Estimates, from a fitted model

Columns: ML-estimated band gap [eV]; ML-estimated Young's modulus [gigapascals]
Ti7N4O8 = 1.9 280
P$_3$Gd(PbO$_4$)$_3$ = 4.6 90
OSiI$_6$ = 1.9 12
Pr$_2$CdTe$_4$ = 1.1 45
K2ZnSi3Se8 = 3.1 30
Sc$_2$C$_{2.7}$Ti$_{0.3}$N$_6$ = 3.1 90
Gd$_4$GaBiS$_9$ = 2.1 78
KLiMoO$_4$ (lithium potassium molybdate) = 4.4 35
Fm-3m Cs2NaErI0.3Cl5.7 = 6.4 28
SrBe$_2$As$_2$ = 1.4 120
Li$_2$MgGeTe$_4$ = 1.2 27
InTeCl (indium telluride chloride) = 2.4 26
Yb(AgTe)3 = 0.52 36
K$_2$CeP$_{1.8}$V$_{0.2}$O$_8$ = 2.4 68
F$\bar{4}$3m Al$_{0.84}$Ga$_{0.16}$As = 2.2 110
Rb$_3$Sb$_7$Se$_{12}$S$_3$ = 1.5 27
Y$_3$CuS$_6$ = 1.8 80
ZnCuO$_2$ = 1.9 120
Ga2Ag2Te3S = 1.5 48
SiHg4O0.08S5.92 = 2.0 46
Sn$_{0.67}$Te$_{0.35}$Pb$_{0.65}$S$_{0.33}$ = 0.39 43
Zn$_{0.97}$Ca$_{0.03}$Rh$_2$O$_4$ = 2.1 160
Cs2ZnC12 = 2.9 64
ZnIn2Se3.31Te0.69 = 1.7 49
Cs$_2$Sn$_{0.99}$Ge$_{0.01}$P$_2$Se$_6$ = 2.0 19
Co2.43Ni0.57O4 = 1.3 180
Cd$_{1.97}$Pd$_{0.03}$NI = 2.0 56
Eu$_2$BiSbSe$_5$ = 0.8 56
Y2Ge3Pd2O10 = 2.2 130
Na$_2$ZnSe$_{1.8}$Te$_{0.2}$ = 2.6 36
Sm5TlS8 = 2.2 80
ordered SnSe$_{0.75}$S$_{1.25}$ = 1.7 50